Rough figures, taken from calculations and perturbed at random

The +3 state of B on interstitial sites in La2O3 (hexagonal) was studied in approximate r2SCAN (remark: The lowest form's or the saddle's largest moves, in the smaller cell and then in HSE06, add up to over 0.8 Å, so HSE06's value is less sure), where its energy barrier for diffusion (excluding formation) (within the (0 0 1) plane) equals 1.59 eV.